These calculated values have been blurred a little, so none is exact.

When diffusion of the Ta(Au)-V(Au) complex in fcc gold (Fm-3m) is treated with approximate DFT-r2SCAN, the single-vacancy formation energy is 0.23 eV.
The approximate DFT-r2SCAN value of the single-vacancy formation energy for Ru migration by the vacancy mechanism in Ta (Im-3m, bcc, on Ta's site, paired with a vacancy of Ta) is 2.97 eV.
Result for diffusion of the Sn(Au)-V(Au) complex in fcc gold (Fm-3m), approximate DFT-r2SCAN level, single-vacancy formation energy: 1.1 eV.
The approximate DFT-r2SCAN result for the single-vacancy formation energy of diffusion of the Si(Al)-V(Al) complex in fcc aluminum (Fm-3m) is about 0.87 eV.
This section concerns diffusion of the Zr(Al)-V(Al) complex in fcc aluminum (Fm-3m), whose single-vacancy formation energy in approximate DFT-r2SCAN is about 0.65 eV.
When diffusion of the Nb(Au)-V(Au) complex in fcc gold (Fm-3m) is treated with approximate DFT-r2SCAN, the single-vacancy formation energy is about 0.23 eV.
Next is diffusion of the Zn(Ta)-V(Ta) complex in bcc tantalum (Im-3m), where approximate DFT-r2SCAN puts the single-vacancy formation energy at about 3.9 eV.
If you need the single-vacancy formation energy for Si migration by the vacancy mechanism in Ni (Fm-3m, fcc, on Ni's site, paired with a vacancy of Ni), approximate DFT-r2SCAN gives about 1.7 eV.
Evaluating the single-vacancy formation energy for diffusion of the Re(Al)-V(Al) complex in fcc aluminum (Fm-3m) (remark: The lowest form has the vacancy as far from the guest as the definition allows, so they may repel, and be kept together only by the definition) with approximate DFT-r2SCAN gives about 0.98 eV.
Using approximate DFT-r2SCAN, we find that the single-vacancy formation energy for diffusion of the Cr(Nb)-V(Nb) complex in bcc niobium (Im-3m) is about 2.52 eV.
With exchange and correlation described by approximate DFT-r2SCAN, the single-vacancy formation energy for diffusion of the Pd(Au)-V(Au) complex in fcc gold (Fm-3m) is 0.18 eV.
